Estimated by a model fitted to DFT

At the ML-HSE06 hybrid DFT level, Mn on Hf's site next to Si on Hf's site in monoclinic HfO2 (space group P21/c) (remark: shallow levels aren't counted) shows a transition level (4-/3-) above Ev of 5.46 eV. According to ML-estimated HSE06 hybrid DFT, a S_Si-S_Si pair in 4H-silicon carbide (remark: shallow levels aren't counted) has a donor level (0/1+) above Ev of 2.38 eV.